Calculated results with some random noise added

At the approximate HSE06 level, a pair made of a gallium-on-antimony antisite defect and a zinc-on-gallium substitution (Ga(Sb)–Zn(Ga)) in zinc-blende gallium antimonide in #216 shows an association energy (EF at midgap, positive if bound) of -0.05 eV.
At the approximate HSE06 level, C on Si's site next to interstitial Na in alpha-quartz SiO2 in P3221 (remark: the host may rearrange around C_Si–Na_i(-1); C_Si–Na_i can rearrange into a lower defect; the host may rearrange around Na_i(-1)) shows an association energy ((C(Si)–Na(i))′ formed from C(Si)^{×} + Na(i)′, positive if bound) of 1.75 eV.
According to approximate HSE06, a pair made of a calcium-on-gallium substitution and a lithium-on-gallium substitution (Ca(Ga)–Li(Ga)) in β-gallium oxide in #12 has an association energy ((Ca(Ga)–Li(Ga))^{×} formed from Ca(Ga)′ + Li(Ga)^{•}, positive if bound) of 1.47 eV.
According to approximate HSE06, a pair made of a nitrogen-on-oxygen substitution and the gallium vacancy (N(O)–V(Ga)) in IGZO in #10 (alloy in an ordered configuration) (remark: the host may rearrange around N_O–v_Ga(0); the host may rearrange around v_Ga(0); v_Ga can rearrange into a lower defect) has an association energy ((N(O)–V(Ga))^{×} formed from N(O)^{×} + V(Ga)^{×}, positive if bound) of 3.63 eV.
According to approximate HSE06, F on O's site next to La on Al's site in α-Al2O3 in R-3c has an association energy ((F(O)–La(Al))^{•} formed from F(O)^{•} + La(Al)^{×}, positive if bound) of 0.15 eV.
At the approximate HSE06 level, a pair made of a silicon-on-hafnium substitution and an yttrium-on-hafnium substitution (Si(Hf)–Y(Hf)) in hafnium oxide in #29 shows an association energy ((Si(Hf)–Y(Hf))′ formed from Si(Hf)^{×} + Y(Hf)′, positive if bound) of 0.3 eV.
According to approximate HSE06, Se on As's site next to interstitial H in zinc-blende GaAs in F-43m has an association energy ((Se(As)–H(i))^{••} formed from Se(As)^{•} + H(i)^{•}, positive if bound) of 0.08 eV.
At the approximate HSE06 level, a pair made of a lithium-on-gallium substitution and a zinc-on-gallium substitution (Li(Ga)–Zn(Ga)) in wurtzite gallium nitride in #186 (remark: the host may rearrange around Li_Ga–Zn_Ga(0)) shows an association energy (neutral pair from neutral constituents, positive if bound) of 1.03 eV.
At the approximate HSE06 level, Cl on C's site next to Si on C's site in 4H-SiC in P63mc shows an association energy ((Cl(C)–Si(C))^{•••} formed from Cl(C)^{•••} + Si(C)^{×}, positive if bound) of 0.1 eV.
At the approximate HSE06 level, a pair made of an antimony substitutional and an interstitial nitrogen atom (Sb(Si)–N(i)) in diamond cubic silicon in #227 shows an association energy (neutral pair from neutral constituents, positive if bound) of 0.69 eV.
According to approximate HSE06, a vacancy of Mo next to a vacancy of Mo in 2H-MoS2 in P63/mmc (remark: v_Mo–v_Mo can rearrange into a lower defect) has an association energy (neutral pair from neutral constituents, positive if bound) of 3.06 eV.
At the approximate HSE06 level, a pair made of an aluminum-on-indium substitution and a germanium-on-indium substitution (Al(In)–Ge(In)) in cubic indium oxide shows an association energy ((Al(In)–Ge(In))^{•} formed from Al(In)^{×} + Ge(In)^{•}, positive if bound) of -0.01 eV.
At the approximate HSE06 level, an oxygen–titanium divacancy (V(O)–V(Ti)) in rutile titanium dioxide in #136 (remark: sensitive to the host's soft mode; the host may rearrange around v_O–v_Ti(+2); a lower state of v_O–v_Ti(+2) may be missing; the host may rearrange around v_Ti(0)) shows an association energy (Fermi level at the host's own trapped hole's level, positive if bound) of 0.57 eV.
According to approximate HSE06, a pair made of a sulfur-on-nitrogen substitution and the nitrogen vacancy (S(N)–V(N)) in w-aluminum nitride (remark: S_N–v_N(+4) may not be converged) has an association energy (EF at the VBM, positive if bound) of -1.18 eV.
According to approximate HSE06, a pair made of an aluminum-on-magnesium substitution and a boron-on-magnesium substitution (Al(Mg)–B(Mg)) in rock-salt magnesium oxide (remark: Al_Mg–B_Mg can rearrange into a lower defect) has an association energy (neutral pair from neutral constituents, positive if bound) of 1.43 eV.
At the approximate HSE06 level, a pair made of a fluorine-on-oxygen substitution and a lanthanum-on-zirconium substitution (F(O)–La(Zr)) in zirconium silicate in #141 (remark: F_O–La_Zr(-2) has rearranged away from the named sites; the host may rearrange around F_O–La_Zr(-2); the host may rearrange around F_O(-1)) shows an association energy (Fermi level at the host's own trapped electron's level, positive if bound) of 0.08 eV.
According to approximate HSE06, a zinc divacancy (V(Zn)–V(Zn)) in zinc-blende ZnTe (remark: the host may rearrange around v_Zn–v_Zn(0); v_Zn–v_Zn can rearrange into a lower defect) has an association energy ((V(Zn)–V(Zn))^{×} formed from V(Zn)^{×} + V(Zn)^{×}, positive if bound) of 0.58 eV.
At the approximate HSE06 level, In on Ge's site next to interstitial H in diamond-cubic Ge in Fd-3m shows an association energy (neutral pair from neutral constituents, positive if bound) of 1.42 eV.
According to approximate HSE06, a pair made of a carbon-on-oxygen substitution and an interstitial hydrogen atom (C(O)–H(i)) in monoclinic zirconia in #14 (remark: C_O–H_i(+7) may not be converged; C_O(+6) may not be converged) has an association energy ((C(O)–H(i))^{•••••••} formed from C(O)^{••••••} + H(i)^{•}, positive if bound) of -0.94 eV.
At the approximate HSE06 level, a pair made of a lanthanum-on-hafnium substitution and an yttrium-on-hafnium substitution (La(Hf)–Y(Hf)) in HZO in #7 (alloy in an ordered configuration) shows an association energy (neutral pair from neutral constituents, positive if bound) of 1.51 eV.
According to approximate HSE06, Al on Ti's site next to a vacancy of O in tetragonal SrTiO3 in I4/mcm (remark: sensitive to the host's soft mode; the perfect host can distort, which the reference lacks) has an association energy ((Al(Ti)–V(O))^{••} formed from Al(Ti)^{×} + V(O)^{••}, positive if bound) of 0.43 eV.
According to approximate HSE06, a pair made of a phosphorus-on-silicon substitution and the germanium vacancy (P(Si)–V(Ge)) in zinc-blende SiGe (alloy in an ordered configuration) (remark: P_Si–v_Ge(-1) can rearrange into a lower defect; P_Si(+1) can rearrange into a lower defect; v_Ge(-2) can rearrange into a lower defect) has an association energy ((P(Si)–V(Ge))′ formed from P(Si)^{•} + V(Ge)′′, positive if bound) of 1.53 eV.
According to approximate HSE06, a pair made of a nitrogen-on-oxygen substitution and the lanthanum vacancy (N(O)–V(La)) in A-type lanthanum oxide (remark: N_O(+4) may not be converged) has an association energy ((N(O)–V(La))^{•} formed from N(O)^{••••} + V(La)′′′, positive if bound) of 3.17 eV.
At the approximate HSE06 level, a pair made of a nitrogen-on-oxygen substitution and a silicon-on-scandium substitution (N(O)–Si(Sc)) in C-type scandium oxide shows an association energy ((N(O)–Si(Sc))^{••••} formed from N(O)^{•••} + Si(Sc)^{•}, positive if bound) of 1.48 eV.
At the approximate HSE06 level, a pair made of a boron-on-silicon substitution and a carbon-on-silicon substitution (B(Si)–C(Si)) in beta-silicon nitride shows an association energy ((B(Si)–C(Si))^{•} formed from B(Si)^{×} + C(Si)^{•}, positive if bound) of 0.77 eV.
According to approximate HSE06, a pair made of a silicon-on-aluminum substitution and a tellurium-on-arsenic substitution (Si(Al)–Te(As)) in zinc-blende aluminum arsenide in #216 has an association energy (EF at midgap, positive if bound) of -0.54 eV.
According to approximate HSE06, Al on Zn's site next to a vacancy of Zn in zinc-blende ZnS in F-43m (remark: the host may rearrange around Al_Zn–v_Zn(+1)) has an association energy ((Al(Zn)–V(Zn))^{•} formed from Al(Zn)^{•} + V(Zn)^{×}, positive if bound) of 0.51 eV.
At the approximate HSE06 level, a pair made of a beryllium substitutional and a tin substitutional (Be(C)–Sn(C)) in diamond (carbon) shows an association energy ((Be(C)–Sn(C))^{•} formed from Be(C)^{•} + Sn(C)^{×}, positive if bound) of 6.15 eV.